Surrogate-model predictions

estimated r2SCAN+rVV10 predicts that tetragonal InGaAs2(100) [zincblende (110)] covered by bcc Na(100) (remark: this method failed a lab check: work of separation) has a work of separation per unit area of 0.9 J/m².
estimated r2SCAN+rVV10 predicts that I4/mmm Pt2Si(100) on Im-3m V(110) has a work of separation per unit area of 4.8 J/m².
estimated r2SCAN+rVV10 predicts that rhombohedral RbLuSe2(10-14) covered by hexagonal Ti(0001) (remark: this method failed a lab check: work of separation) has a work of separation per unit area of 1.3 J/m².
estimated r2SCAN+rVV10 gives P4/mmm TaRu(101) on Fm-3m Cu(111) a work of separation per unit area of 4 J/m².
estimated r2SCAN+rVV10 gives rhombohedral AgScO2(0001) covered by cubic PbTe(100) a work of separation per unit area of 1.3 J/m².
estimated r2SCAN+rVV10 predicts that antiperovskite Sr3BiN(100) covered by cubic HfW2(100) (remark: this method failed a lab check: work of separation) has a work of separation per unit area of 2.6 J/m².
estimated r2SCAN+rVV10 predicts that hexagonal Ti2InN(0001) covered by C15 LuIr2(110) has a work of separation per unit area of 5.2 J/m².
estimated r2SCAN+rVV10 gives hexagonal CdSe(0001)A covered by antifluorite Li2O(111) a work of separation per unit area of 0.5 J/m².
estimated r2SCAN+rVV10 predicts that tetragonal Ni2B(110) covered by tetragonal HfSiS(001) has a work of separation per unit area of 2.1 J/m².
estimated r2SCAN+rVV10 gives cubic HfC(100) covered by cubic Ta3Al2C(100) a work of separation per unit area of 3.1 J/m².
estimated r2SCAN+rVV10 gives tetragonal BaO2(110) covered by monoclinic Sr2Ru3O10(100) (remark: this method failed a lab check: work of separation) a work of separation per unit area of 1 J/m².
estimated r2SCAN+rVV10 gives Re(0001) on LaGaO3(120) (orthorhombic perovskite structure) (remark: this method failed a lab check: a work of adhesion's change between two substrates) an interface separation energy of 1.7 J/m².
estimated r2SCAN+rVV10 gives monoclinic Pt6Si5(001) covered by tetragonal Ti2N(210) a work of separation per unit area of 4 J/m².
estimated r2SCAN+rVV10 predicts that L21 Co2FeAl(110) covered by hexagonal CrSb(0001) has a work of separation per unit area of 2.9 J/m².
estimated r2SCAN+rVV10 predicts that D022 NbGa3(001) covered by α-Pt2Si(100) has a work of separation per unit area of 3 J/m².
estimated r2SCAN+rVV10 gives CuAu(101) on CaWO4(001) (scheelite structure) (remark: this method failed a lab check: a work of adhesion's change between two substrates) an interface separation energy of 0.4 J/m².